Values estimated by a neural network for possibly hypothetical materials (not first-principles results)

ML-r2SCAN+rVV10 with HSE06 band edges run on copper indium telluride (CuInTe2) (space group I-42d, #122), magnesium at the indium position (Mg_In) (remark: further charges may be stable) finished: (−1/0) acceptor level above the valence band = 0.03 eV
ML-r2SCAN with HSE06 band edges run on Na2PtSe2 (space group Cmc21), Cl on Se's site (remark: further charges may be stable) finished: (−1/0) acceptor level above the valence band = 1.37 eV
ML-r2SCAN+rVV10 with HSE06 band edges run on tin sulfide (SnS2) (space group P-3m1, #164), vanadium at the tin position (remark: further charges may be stable) finished: (−1/0) acceptor level above the valence band = 1.69 eV
ML-r2SCAN with HSE06 band edges run on SrMgGe2O6 (space group C2/c, #15), germanium vacancy (V_Ge) (remark: further charges may be stable) finished: (−1/0) acceptor level above the valence band = 2.59 eV
ML-DFT-HSE06 run on Al2O3 (space group C2/m), Mg on Al's site (remark: further charges may be stable) finished: (−1/0) acceptor level above the valence band = 0.62 eV
ML-DD-RSH-CAM run on Mg2SiO4 (space group Imma), Li on Mg's site (remark: further charges may be stable) finished: (−1/0) acceptor level above the valence band = 2.61 eV
ML-r2SCAN with HSE06 band edges run on Sr4Ta2O9 (space group P63/m), W on Ta's site (remark: further charges may be stable) finished: (−1/0) acceptor level above the valence band = 4.73 eV
ML-DFT-HSE06 run on In4Ge3O12 (space group I-43d), Fe on In's site (remark: further charges may be stable) finished: (−1/0) acceptor level above the valence band = 2.97 eV
ML-r2SCAN with HSE06 band edges run on Sr2MgMoO6 (space group C2/m), O vacancy (remark: further charges may be stable) finished: (−1/0) acceptor level above the valence band = 3.44 eV
ML-r2SCAN with HSE06 band edges run on Ca4MgSi2N6 (space group Fddd), Li on Mg's site (remark: further charges may be stable) finished: (−1/0) acceptor level above the valence band = 0.57 eV
ML-r2SCAN+rVV10 with HSE06 band edges run on lead titanium sulfide (Pb2TiS4) (space group P2_1/m, #11), interstitial titanium (Ti_i) (remark: further charges may be stable) finished: (−1/0) acceptor level above the valence band = 2.09 eV
ML-DFT-HSE06 run on magnesium zinc oxide (Mg5ZnO6) (space group C2/m, #12), nitrogen at the oxygen position (N_O) (remark: further charges may be stable) finished: (−1/0) acceptor level above the valence band = 1.96 eV
ML-DFT-HSE06 run on barium cerium oxide (BaCeO3) (space group Pnma, #62), antimony at the oxygen position (Sb_O) (remark: further charges may be stable) finished: (−1/0) acceptor level above the valence band = 2.73 eV
ML-DFT-HSE06 run on ZrTeMoO8 (space group I-4, #82), fluorine at the oxygen position (F_O) (remark: further charges may be stable) finished: (−1/0) acceptor level above the valence band = 3.29 eV
ML-DD-RSH-CAM run on Al2GeO4F2 (space group Pnma, #62), chromium at the aluminum position (Cr_Al) (remark: further charges may be stable) finished: (−1/0) acceptor level above the valence band = 7.52 eV
ML-r2SCAN+rVV10 with HSE06 band edges run on Rb2Bi3SbSe14 (space group Cm), C on Se's site (remark: further charges may be stable) finished: (−1/0) acceptor level above the valence band = 0.99 eV
ML-DFT-HSE06 run on Sn(TeO3)2 (space group P21/c), Mg on Te's site (remark: further charges may be stable) finished: (−1/0) acceptor level above the valence band = 1.70 eV
ML-r2SCAN with HSE06 band edges run on MgCN2 (space group P63/mmc), Li on Mg's site (remark: further charges may be stable) finished: (−1/0) acceptor level above the valence band = 0.87 eV
ML-DFT-HSE06 run on AgBi2Se3Cl (space group P21/m), Pb on Bi's site (remark: further charges may be stable) finished: (−1/0) acceptor level above the valence band = 0.00 eV
ML-DFT-HSE06 run on Sr2AlGeP (space group P21/m), Li on Sr's site (remark: further charges may be stable) finished: (−1/0) acceptor level above the valence band = 0.00 eV
ML-r2SCAN with HSE06 band edges run on Bi2S6O21 (space group P-1, #2), nitrogen at the oxygen position (N_O) (remark: further charges may be stable) finished: (−1/0) acceptor level above the valence band = 1.98 eV
ML-r2SCAN with HSE06 band edges run on lithium scandium vanadium antimonide (Li9Sc3V3Sb8) (space group P222, #16), scandium vacancy (Vac_Sc) (remark: further charges may be stable) finished: (−1/0) acceptor level above the valence band = 0.13 eV
ML-r2SCAN with HSE06 band edges run on strontium magnesium platinum oxide (Sr3MgPtO6) (space group R-3c, #167), nitrogen at the oxygen position (N_O) (remark: further charges may be stable) finished: (−1/0) acceptor level above the valence band = 2.14 eV
ML-DFT-HSE06 run on rhombohedral EuOF, oxygen vacancy (V_O) (remark: further charges may be stable) finished: (−1/0) acceptor level above the valence band = 3.84 eV